compound; space group; method; estimated band gap with SOC [eV]
tetragonal CrLa5S4; #139; ML-r²SCAN+rVV10; 0.00
tetragonal Co3Hg3La8Mg12Sb; #119; ML-r²SCAN; 0.00
monoclinic BiSe6Y3; #11; ML-HSE06; 1.58
monoclinic Bi15Ga3In18ScSn2; #5; ML-HSE06; 0.00